Estimates, from a fitted model

Table. ML-estimated Debye temperature [K].
In1 N1 Zr2 400
As3 Ba1 Pd1 240
Bi3 Er1 Rh1 160
Ca1 Pt2 Si2 250
Ba1 Ge1 Si1 280
Ba3 Fe2 O12 Si3 430
Bi4 La3 Ni3 (I4̄3d, No. 220) 210
LuFe4P2 360
Cu3 Lu1 O12 Ru4 470
Ni1 O3 Sr2 (Immm, No. 71) 440
GaH3 260
Sr₀.₇Ca₀.₃Al₂Ge₂ 330
Ti₀.₇₂Zr₀.₁₈Fe₆Sn₆ (P6/mmm, No. 191) 350
Ga1 La1 O1 S1 Se1 260
Sr2Ir2O7 370
Mn1 N6 290